- Cl1 F2 N3 Th3 in R-3m: ML-r2SCAN+rVV10 Young's modulus of elasticity 111 GPa
- Ag1 Ba1 Se1 Te2 Y1 in Cmcm: ML-r2SCAN+rVV10 and r2SCAN polaron mass for electrons 0.65 m0